Estimates from a network trained on simulations for known or invented materials (not calculations)

F3GaSi2(30-31) surface (P6/mmm, no. 191) by ML-r2SCAN => surface energy 0.1 J/m2
Ca3TiO5 (C2/m, no. 12) by ML-r2SCAN => energy of formation -3.3 eV/atom
C36H36V2O3Zn (C2, no. 5) by ML-r²SCAN+rVV10 => hole mass 20 m_e
Sr43As7P14N13 (Pmc21) by ML-r²SCAN+rVV10 => hole mass 2.0 m_e
RbCdSb (P63/mmc), interstitial Rb by ML-r²SCAN with HSE06 band edges (remark: further charges may be stable) => transition level above valence band (+1/0) 0.6 eV
Ta in Al at 400 K by ML-r2SCAN => free energy of segregation to grain boundaries -0.3 eV
Os3Mg/amorphous SiO2 stack by ML-r2SCAN (remark: a learned potential made the glass; this method failed a lab check) => effective work function 3.5 eV
Ca3Pd7Zn2 (R-3m, no. 166) by ML-r2SCAN => plasma frequency 3.5 eV
Cu2BeGeO4 (I-4, no. 82) by ML-r2SCAN => electronic permittivity 5.2
IrCu2Zn5 (I4/mmm), (001) surface by ML-LDA => work function 4.3 eV
Zn (0001) on a MgF2 (100) substrate by ML-r²SCAN+rVV10 (remark: this method failed a lab check) => work of separation 0.2 J/m²
melt-quenched amorphous Si0.68B0.28K0.04O1.8 by ML-r²SCAN+rVV10 (remark: a learned potential made the glass) => formation energy -2.9 eV/atom
Ho2TiSn3Sb2Pd5 (Cmmm, no. 65) by ML-r2SCAN => shear modulus 37 GPa
KLiMnI4 (R-3), (11-20) surface, from the bulk band edges by ML-HSE06 => ionization energy 6.8 eV
monolayer GaS on TaC(100) by ML-r²SCAN+rVV10 with HSE06 band edges (remark: this method failed a lab check) => electron barrier 0.3 eV
Ta6Ti4CN6 (R-3m, no. 166) by ML-r2SCAN => bulk modulus 295 GPa
Ga7Ge2(101) surface (P2/m, no. 10) by ML-r2SCAN => work function 4.3 eV
K0.5Ag0.5NbO3/PbZr0.75Ti0.25O3 heterojunction, (001) orientation, at the in-plane lattice constant of K0.5Ag0.5NbO3 by an ML model of a dielectric-dependent hybrid with spin–orbit coupling (remark: this method failed a lab check) => electron barrier from the first layer into the second 1.1 eV
a-Al0.55P0.17Ta0.16Zr0.12 by ML-r2SCAN (remark: a learned potential made the glass) => density 6.0 g/cm³
Pmc2_1 InGaN2 (010) [wurtzite (10-10)] deposited on I-42d CuInS2 (101) by ML-r²SCAN+rVV10 with HSE06 band edges => valence offset (film less substrate) -0.7 eV
Fm-3m Al (100)/F-43m CdTe (100) by ML-r²SCAN+rVV10 (remark: this method failed a lab check) => work of separation 0.7 J/m²
BiCrGeO5 (Pbam) by ML-r²SCAN+U => bulk modulus 178 GPa
Ni15AlAu4 (P4/mmm, no. 123) by ML-r2SCAN => plasma frequency 4.8 eV
LiP3H2 (Pna2_1, no. 33) by ML-r2SCAN => hole mass 1.2 m_e
Ru (10-10)/single-layer α-In2Se3 (tetrahedral In down) junction by ML-r²SCAN+rVV10 => unrelaxed work of separation 4.3 J/m²
Ti3Co/amorphous SiO2 stack by ML-r2SCAN (remark: a learned potential made the glass) => unrelaxed work of separation 3.0 J/m²
face-centered tetragonal indium metal, isolated Hf solute atom by ML-r2SCAN => heat of solution from its element 0.1 eV
melt-quenched amorphous Sb0.48Se0.28Ga0.14Si0.1 by ML-r²SCAN+D3 (remark: a learned potential made the glass) => formation energy -0.1 eV/atom
CePu3O8 (Cmmm, no. 65) by ML-r2SCAN => mean electron mass 9 m_e
InGaAs (In fraction 0.4375)/SiGe (Ge fraction 0.6875) heterojunction, (001) orientation, at the in-plane lattice constant of GaAs by ML-HSE06 with spin–orbit coupling (remark: this method failed a lab check) => electron barrier from the first layer into the second 0.3 eV
Ba4Ca2In4AgSbO15 (I4/mmm, no. 139), absolute temperature 300 K by ML-r2SCAN => isotopically pure lattice thermal conductivity 1.5 W/(m K)
β-Al0.25In0.25Ga1.5O3/β-AlIn0.25Ga0.75O3 heterojunction, (010) orientation, at the in-plane lattice constant of β-Al0.5Ga1.5O3 by an ML model of a dielectric-dependent hybrid with spin–orbit coupling (remark: this method failed a lab check) => hole barrier from the first layer into the second 0.1 eV